A fitted model's guesses for possibly hypothetical materials (not simulated directly).

ML-r2SCAN+rVV10 run on BaGa₂Te₄ [No. 66], (010) surface finished: estimated surface bandgap E_g = 0.82 eV